Formula  Theory  Remark  Result
junction between CdSe and Mg0.25Cd0.75Te on a (001) CdTe substrate  ML-HSE06 with spin–orbit coupling  this method failed a lab check  valence-band offset (CdSe minus Cd0.75Mg0.25Te) -0.28 eV
junction between In0.1875Ga0.8125As0.6875Sb0.3125 and GaSb on a (001) GaSb substrate  ML-HSE06 with spin–orbit coupling  this method failed a lab check  valence-band offset (In0.1875Ga0.8125As0.6875Sb0.3125 minus GaSb) -0.14 eV
junction between AlN and In0.1875Al0.375Ga0.4375N on a (10−10) AlN substrate  ML-HSE06 with spin–orbit coupling  this method failed a lab check  valence-band offset (AlN minus In0.1875Al0.375Ga0.4375N) -0.85 eV
Zn0.5Cd0.5Se/Zn0.125Mg0.875S0.75Te0.25 on GaSb(001)  ML-HSE06 with spin–orbit coupling  this method failed a lab check  valence-band offset (Zn0.5Cd0.5Se minus Zn0.125Mg0.875S0.75Te0.25) 0.23 eV